Estimates, from a fitted model

Columns: ML-estimated thermal conductivity [W/(m K)]; ML-estimated modulus of compression [GPa]; ML-estimated Debye temperature [kelvins]; ML-estimated highest phonon frequency [cm-1]; ML-estimated α_L [10⁻⁶/K]
NaBiTe1.96Cu0.04 0.59 28 166 150 23.7
Cs2AgAu3Br8 0.259 13 99.0 240 34.0
RbAg5Te3 0.193 35 136 170 27.6
tribarium diantimonide (Ba3Sb2) 0.95 29 158 130 17.7
NaGdW2O8 2.93 110 326 900 11.8
Al4Ge3S12 2.58 27 294 510 9.7
chromium(VI) fluoride (CrF6) (Pnma) 1.52 11 227 860 31.7
CaIn3Ag3IrO9 2.06 150 314 660 8.6
Li0.8Ag0.2InS2 2.12 50 269 380 13.7
CaFeGe2O6 3.68 110 447 850 10.4
CuCr1.78Sn0.22Se4 1.51 79 236 290 10.3
RbBa0.9Sr0.1F3 1.43 37 244 340 24.2
LaSmO3 2.14 140 388 580 10.2
BaS4Bi2 0.68 31 188 300 17.0
Li8Ce2CrS2O7 2.62 80 493 710 16.3
TbYO3 3.12 150 446 620 8.7
Ca5In2P6 2.12 56 345 350 13.4
NaSmTi2O6 1.90 160 569 840 11.0
Ca0.86Sr0.14F2 4.60 80 475 380 19.9
Ta2CuSe6 3.13 45 195 260 12.0
aluminum(II) oxide (AlO) 22.5 130 656 710 7.8
I-43d EuDy2S4 1.48 77 272 310 11.5
SnCl4 1.25 8 135 400 28.6
CaTe3AgSb 0.59 36 175 180 17.6